Rough figures, taken from calculations and perturbed at random

approximate HSE06 predicts that C on N's site next to Hf on Si's site in β-Si3N4 has a binding energy of the neutral pair of -0.12 eV.

approximate HSE06 gives a single B atom replacing Ga and substitutional As on the Ga site on neighbouring sites in zinc-blende GaAs (F-43m) a position of the +1/0 level above the VBM of 0.18 eV.

approximate HSE06 gives the 1NN complex of a single Al atom replacing Zn with Li at a site normally held by Zn in zincite (ZnO) (remark: Li_Zn probably holds its hole too weakly here) an energy gain upon Al_Zn(+1) + Li_Zn(-1) → Al_Zn–Li_Zn(0) of 0.66 eV.

approximate r2SCAN gives migration of interstitial boron in Si (Fd-3m) (diamond-cubic, charge +1) a long-range migration barrier (in all three dimensions) of 0.85 eV.

approximate HSE06 gives a single Y vacancy and one F atom in place of a host O atom side by side in bixbyite Y2O3 (remark: at or just beyond a band edge in HSE06) a location of ε(-2/-4) above the valence band edge of 5.96 eV.

approximate HSE06 predicts that the Si-on-La substitution as a nearest neighbour of Hf at a site normally held by La in hexagonal La2O3 (remark: the host may rearrange around Hf_La–Si_La(+4); the host may rearrange around Hf_La–Si_La(+5)) has a thermodynamic +5/+4 level above the valence band of 0.39 eV.

approximate HSE06 predicts that Be at a site normally held by B immediately neighbouring a vacancy on the As sublattice in c-BAs (remark: Be_B–v_As(-1) can rearrange into a lower defect; Be_B–v_As can rearrange into a lower defect; v_As(0) can rearrange into a lower defect) has an energy gain upon Be_B(-1) + v_As(0) → Be_B–v_As(-1) of 1.33 eV.

approximate HSE06 gives the Ca-on-Ga substitution in the first coordination shell of Sc occupying one Ga site in wurtzite GaN a position of the 0/-1 level above the VBM of 0.17 eV.

approximate HSE06 gives a nearest-neighbor pair of Ga at a Cd site and a Cl atom occupying a Te site in zinc-blende CdTe a location of ε(+2/0) above the valence band edge of 0.66 eV.

approximate HSE06 predicts that the first-neighbour pair formed by La at a site normally held by Hf and La at a site normally held by Hf in polar orthorhombic HfO2 (remark: the host may rearrange around La_Hf–La_Hf(+1); the host may rearrange around La_Hf(+1)) has a reaction energy gain for La_Hf(0) + La_Hf(+1) → La_Hf–La_Hf(+1) of 0.24 eV.

approximate r2SCAN predicts that Cl atom at an interstitial site in charge state +1 in GeO2 (P3121) (α-quartz) has a migration enthalpy (along [0 0 1]) of 1.36 eV.

approximate HSE06 gives a vacancy on the O sublattice directly beside a single O vacancy in ZrSiO4 (I41/amd) a binding energy of the neutral pair of 0.12 eV.

approximate r2SCAN predicts that interstitial O, q = -2 in YF3 (Pnma) (orthorhombic) has a kinetic barrier to long-range diffusion (within the (1 0 0) plane) of 0.72 eV.

approximate r2SCAN gives Ni_i with charge +2 in YOF (rhombohedral, unpaired electrons: 2) (remark: In r2SCAN the search met a form with two or more host atoms on other elements' sites, 2.5 eV under the path's top) an energy barrier for diffusion (excluding formation) (within the (0 0 1) plane) of 3.26 eV.

approximate r2SCAN gives interstitially diffusing F in the -1 charge state in 3C-SiC (remark: At the lowest form or the saddle a carrier is only weakly bound, and spreads over much of the supercell; At the highest saddle the closed shell isn't the lowest electronic state) a diffusion barrier (in all three dimensions) of 2.9 eV.

approximate HSE06 gives a nearest-neighbor pair of a zinc atom occupying a gallium site and carbon at an oxygen site in beta-Ga2O3 (remark: the host may rearrange around C_O–Zn_Ga(+5); C_O–Zn_Ga(+5) may not be converged) a transition level above valence band (+5/+3) of 1.54 eV.

approximate r2SCAN gives C on interstitial sites in Co (P63/mmc) (hcp) a long-range migration barrier (within the (0 0 1) plane) of 1.16 eV.

approximate HSE06 predicts that Cl on O's site next to Y on Al's site in α-Al2O3 has a +2/+1 charge-state transition energy above the VBM of 0.59 eV.

approximate HSE06 gives Ge substituting for C beside As replacing a C atom in cubic diamond (C) (remark: As_C–Ge_C(-1) has rearranged away from the named sites; the host may rearrange around As_C–Ge_C(-1)) an energy of the +1/-1 transition below the conduction band bottom of 1.65 eV.

approximate HSE06 predicts that the In vacancy adjacent to a single Si atom replacing In in bixbyite In2O3 (Ia-3) (remark: the host may rearrange around Si_In–v_In(+2); the host may rearrange around v_In(+1)) has an association energy for Si_In(+1) + v_In(+1) → Si_In–v_In(+2) of 1.29 eV.

approximate HSE06 predicts that a nearest-neighbor pair of a fluorine atom at an interstitial site and a calcium vacancy in cubic CaF2 (remark: the host may rearrange around v_Ca–F_i(+1); the host may rearrange around v_Ca(+1); a lower state of v_Ca(+1) may be missing) has an energy gain upon v_Ca(+1) + F_i(0) → v_Ca–F_i(+1) of 0.81 eV.

approximate HSE06 gives a nearest-neighbor pair of titanium at a hafnium site and aluminum substituting for zirconium in Hf0.5Zr0.5O2 in hafnia's polar orthorhombic form, with Hf and Zr in alternate (001) planes (remark: the host may rearrange around Al_Zr–Ti_Hf(+2); the host may rearrange around Al_Zr(+1)) a binding energy (positive if they attract) (Al_Zr(+1) + Ti_Hf(+1) → Al_Zr–Ti_Hf(+2)) of -0.58 eV.

approximate HSE06 gives the 1NN complex of one N atom in place of a host O atom with H at an interstitial site in rock-salt MgO a fixed-charge binding energy (q = +1) of 0.64 eV.

approximate HSE06 predicts that the Hf_Al-V_N pair in wurtzite AlN has a (+3/+2) level measured from the valence band maximum of 0.91 eV.

approximate HSE06 gives Al on Si's site next to F on O's site in α-quartz SiO2 (P3221) a charge-conserving binding energy for Al_Si(-1) + F_O(-1) → Al_Si–F_O(-2) of -0.5 eV.

approximate HSE06 predicts that the H interstitial immediately neighbouring H at an interstitial site in zinc-blende ZnS has a binding energy (positive if they attract) (between neutral defects) of 3.66 eV.

approximate HSE06 gives Al replacing a Zr atom paired with Sr in place of one Zr atom in m-ZrO2 a binding energy when E_F lies at the conduction band's bottom of 0.18 eV.

approximate HSE06 predicts that Cd on In's site next to Se on P's site in zinc-blende InP has a binding energy when E_F lies at the valence band's top of 0.46 eV.

approximate HSE06 gives Sn substituting for Ge directly beside one H atom in an interstitial position in diamond-cubic Ge (Fd-3m) a binding energy (positive if they attract) (Sn_Ge(0) + H_i(+1) → Sn_Ge–H_i(+1)) of -0.2 eV.

approximate HSE06 predicts that the first-neighbour pair formed by Mg occupying one Al site and substitutional Ca on the La site in rhombohedral LaAlO3 has a 0/-2 charge-state transition energy above the VBM of 1.09 eV.

approximate HSE06 gives P on the Se sublattice in the first coordination shell of Cl substituting for Se in 2H-WSe2 a complex binding energy, Cl_Se(+1) + P_Se(-1) → Cl_Se–P_Se(0) of 0.71 eV.

approximate r2SCAN gives Ar(i) with charge 0 in bulk 2H-MoS2 (remark: r2SCAN's barrier changed by -0.35 eV from the smaller supercell to the larger, so it may not be converged in the cell's size) a hopping barrier for long-range diffusion (within the (0 0 1) plane) of 1.66 eV.